ML-DFT (r2SCAN) predicts that tetragonal V₄RuIr₅ in P4/mmm has an E_coh of 6.56 eV/atom. ML-DFT (r2SCAN) predicts that Ba2TaTi4Bi9 in P4/mmm has an E_coh of 3.59 eV/atom. ML-DFT (r2SCAN) predicts that tetragonal CaNi₁₅Bi₄ in P4/mmm has an E_coh of 3.98 eV/atom. ML-DFT (r2SCAN) predicts that monoclinic RbHB₂P₂O₉ in P2₁/c has an E_coh of 5.56 eV/atom. ML-DFT (r2SCAN) predicts that LiBa3CeMgHg4As7 in R3m has an E_coh of 2.97 eV/atom. ML-DFT (r2SCAN) predicts that tetragonal V₂MnGa₂ in P4/mbm has an E_coh of 3.90 eV/atom. ML-DFT (r2SCAN) predicts that ScPd2In4 in P4/mmm has an E_coh of 3.70 eV/atom. ML-DFT (r2SCAN) predicts that orthorhombic N₁₄ZnCa in Cmmm has an E_coh of 4.28 eV/atom. ML-DFT (r2SCAN) gives rhombohedral Ba₃Y₄Mo₂O₁₄ in R3m an E_coh of 6.38 eV/atom. ML-DFT (r2SCAN) gives Ir2AgZn8 in Immm an E_coh of 2.75 eV/atom. ML-DFT (r2SCAN) gives rhombohedral Gd₂AuPd₄As₃ in R3 an E_coh of 4.47 eV/atom. ML-DFT (r2SCAN) predicts that tetragonal Ti₂GaNi₉Pt₃ in I-4m2 has an E_coh of 5.18 eV/atom. ML-DFT (r2SCAN) gives Mg3Ta3V6Si3B in P1 an E_coh of 5.15 eV/atom. ML-r2SCAN+rVV10 gives orthorhombic InS₂ in Aea2 an E_coh of 3.40 eV/atom. ML-DFT (r2SCAN) predicts that monoclinic Sc₂Rh₂Al in C2/c has an E_coh of 5.46 eV/atom. ML-DFT (r2SCAN) gives hexagonal Hf₃Hg₂B₄ in P6₃/mmc an E_coh of 5.69 eV/atom. ML-r2SCAN+rVV10 predicts that MnZr3Se8 in R-3m has an E_coh of 4.86 eV/atom. ML-DFT (r2SCAN) gives cubic RhTa₂Ni₂ in Pn-3 an E_coh of 6.52 eV/atom. ML-DFT (r2SCAN) predicts that trigonal Y₁₂Al₃GaNi₄Rh₂ in P-31m has an E_coh of 4.68 eV/atom. ML-DFT (r2SCAN) gives trigonal Cu₅Sn₄As₂ in P-3m1 an E_coh of 3.44 eV/atom. ML-DFT (r2SCAN) predicts that hexagonal NpGe₂Be₁₃B₂ in P-6m2 has an E_coh of 4.13 eV/atom. ML-DFT (r2SCAN) gives rhombohedral K₇Ag₆Se₁₂I in R3m an E_coh of 2.81 eV/atom. ML-DFT (r2SCAN) gives tetragonal V₂WMn₃ in P4/mmm an E_coh of 4.55 eV/atom. ML-DFT (r2SCAN) predicts that tetragonal Y₃Ta₃CuTe₂Se₃ in P4/n has an E_coh of 5.46 eV/atom.